{"compound": "PbSnxTi1−xO3 (x = 0.75)/PbZrxHf1−xO3 (x = 0.5) heterojunction, (001) orientation, at the in-plane lattice constant of Sr0.5Pb0.5Hf0.75Ge0.25O3", "method": "an ML model of a dielectric-dependent hybrid + SOC", "remark": "this method failed a lab check", "valence band lineup (PbSn0.75Ti0.25O3 measured from PbZr0.5Hf0.5O3) [eV]": -0.22}
{"compound": "tetragonal Ni3P (110) on top of tetragonal PbTiO3 (100)", "method": "ML-r2SCAN+rVV10 with HSE06 band edges", "remark": "this method failed a lab check", "Φ_Bn [eV]": 0.68}
{"compound": "trigonal TbAl2Sn2", "space_group": "P-3m1, trigonal", "system": "(10-13)-oriented surface", "method": "ML-r2SCAN+rVV10", "WF [eV]": 4.21}
{"compound": "β-Ga2O3/β-Al0.5In0.5GaO3 on β-AlIn0.25Ga0.75O3(−201)", "method": "an ML model of a dielectric-dependent hybrid + SOC", "remark": "this method failed a lab check", "conduction band lineup (β-Al0.5In0.5GaO3 measured from β-Ga2O3) [eV]": 0.11}